Values estimated by a neural network for real and hypothetical materials (not first-principles results)

ML-GW (G0W0@r²SCAN) run on Na4OBr2 (I4/mmm) finished: predicted min. direct gap (incl. SOC) = 4.83 eV
ML-r²SCAN+rVV10 run on Cs2BrClF8 (P-1) finished: predicted min. direct gap (incl. SOC) = 3.57 eV
ML-r²SCAN run on BiCa3O3Cl3 (Pnma) finished: predicted min. direct gap (incl. SOC) = 4.35 eV
ML-HSE run on C14H10HgN6Cl2 (C2/c) finished: predicted min. direct gap (incl. SOC) = 3.11 eV
ML-HSE run on Ag2AlAsS4 (P1) finished: predicted min. direct gap (incl. SOC) = 2.52 eV
ML-HSE run on NiLaF5 (P2_1/c) finished: predicted min. direct gap (incl. SOC) = 6.40 eV
ML-HSE run on Ga2Ag2TeS3 (C2) finished: predicted min. direct gap (incl. SOC) = 1.84 eV
ML-r²SCAN+rVV10 run on Ga2Ca3Sb4 (C2/c) finished: predicted min. direct gap (incl. SOC) = 0.33 eV
ML-HSE run on C13H14Cl2N2Sr (P-1) finished: predicted min. direct gap (incl. SOC) = 4.23 eV
ML-GW (G0W0@HSE06) run on BeAg2GeSe3S (Cm) finished: predicted min. direct gap (incl. SOC) = 1.54 eV
ML-r²SCAN run on Cs2SiH5F (I4mm) finished: predicted min. direct gap (incl. SOC) = 3.42 eV
ML-r²SCAN run on Sc3TeO6Cl3 (P6_3/m) finished: predicted min. direct gap (incl. SOC) = 3.54 eV
ML-HSE run on HgMgO4Zr4N4 (I-4) finished: predicted min. direct gap (incl. SOC) = 2.95 eV
ML-GW (G0W0@r²SCAN) run on BeGeAs2 (I-42d) finished: predicted min. direct gap (incl. SOC) = 1.78 eV
ML-GW (G0W0@r²SCAN) run on Mg2BiO6As (Cmc2_1) finished: predicted min. direct gap (incl. SOC) = 5.52 eV
ML-r²SCAN run on RbK2InO2 (Pnnm) finished: predicted min. direct gap (incl. SOC) = 1.69 eV
ML-HSE run on PrCsF4 (Pnma) (remark: 4f levels left out) finished: predicted min. direct gap (incl. SOC) = 8.72 eV
ML-r²SCAN+rVV10 run on C6H16AuBF4P4 (C2/c) finished: predicted min. direct gap (incl. SOC) = 3.19 eV
ML-HSE run on Au3AgS2 (R-3m) finished: predicted min. direct gap (incl. SOC) = 2.16 eV
ML-r²SCAN run on VSr6O8 (Fm-3m) finished: predicted min. direct gap (incl. SOC) = 0.83 eV
ML-r²SCAN+rVV10 run on Cu2TlICl2 (P2_1/m) finished: predicted min. direct gap (incl. SOC) = 2.17 eV
ML-r²SCAN run on Hf2WO12As2 (Pbcn) finished: predicted min. direct gap (incl. SOC) = 4.47 eV
ML-r²SCAN+rVV10 run on Ho2Te2Se (Cc) (remark: 4f levels left out) finished: predicted min. direct gap (incl. SOC) = 1.24 eV
ML-HSE run on Rb2NaAsO6 (Pbam) finished: predicted min. direct gap (incl. SOC) = 5.20 eV
ML-r²SCAN+rVV10 run on Ag2KCl3 (Cmcm) finished: predicted min. direct gap (incl. SOC) = 2.49 eV
ML-HSE run on NpCs2Te3 (Cmcm) finished: predicted min. direct gap (incl. SOC) = 1.01 eV
ML-GW (G0W0@r²SCAN) run on La3GaO4F4 (R-3m) finished: predicted min. direct gap (incl. SOC) = 7.17 eV
ML-HSE run on ScNdTe6 (C2/m) (remark: 4f levels left out) finished: predicted min. direct gap (incl. SOC) = 0.76 eV
ML-r²SCAN+rVV10 run on Rb3TeO4Cl (P-43m) finished: predicted min. direct gap (incl. SOC) = 3.66 eV
ML-HSE run on BaSnI4 (R-3m) finished: predicted min. direct gap (incl. SOC) = 2.88 eV
ML-HSE run on Sr8Mg4Mn3O15 (C2/m) finished: predicted min. direct gap (incl. SOC) = 3.45 eV
ML-r²SCAN run on Bi2MgKBrO8 (C2/m) finished: predicted min. direct gap (incl. SOC) = 1.98 eV